Co₆NiRh [Amm2] by ML-r²SCAN => C13 152 GPa
AgBa₂IrZn₆ [Fm3̄m] by ML-r²SCAN => unscreened intraband plasma energy 2.73 eV
B₈H₈OSe [P2₁/c] by ML-r²SCAN+rVV10 shifted to the HSE06 gap => constringence 29.1
Hf₂PdPt [P4/mmm] by ML-r²SCAN => unscreened intraband plasma energy 5.83 eV